Approximate values from a learned model for known or invented materials (not simulated directly).

crystal	space group	system	functional	remark	result
C15Li12O2	P21	-	ML-r2SCAN+rVV10	-	CBM effective mass 1.8 m₀
Tl3Cd2Br2Cl5	I4/mmm	-	ML-r2SCAN+U+rVV10	-	hole eff. mass 1.6 m₀
a-Si0.78Sc0.14Ti0.05Ta0.03O1.16N0.52	-	-	an ML model of a learned potential	-	ρ 2.9 g/cm^3
Cu3ZnGa3	R3m	-	ML-r2SCAN, quasi-harmonic to first order	-	r²SCAN orientation-averaged coefficient of linear thermal expansion at 300 K 19 ×10⁻⁶ K⁻¹
Hf3Mn on amorphous SiO2	-	-	ML-r2SCAN	a learned potential made the glass	unrelaxed work of adhesion 3.1 J/m²
Zr6P2N	P63mc	-	ML-r2SCAN	-	B_0 148 GPa
Mn	P63/mmc	dilute Ir solute	ML-r2SCAN	-	enthalpy of dissolution of the solute from its elemental form -1.1 eV
Sc3Ag4Ge4	Immm	-	ML-r2SCAN	-	formation enthalpy -0.4 eV/atom
Au(110)/monolayer ZrSe3 contact	-	-	ML-r2SCAN+rVV10 with HSE06 band edges	this method failed a lab check	Schottky barrier height for electrons 0.3 eV
RhSi on GaP(110)	-	-	ML-r2SCAN	-	energy per unit interface area 1.3 J/m²
Ru(HfO3)Cl	Pnma	(100) slab	ML-r2SCAN+D4	-	E_vac − E_VBM 6.0 eV
Li2InO2F	Pmmn	-	ML-HSE06	-	predicted bandgap energy 4.3 eV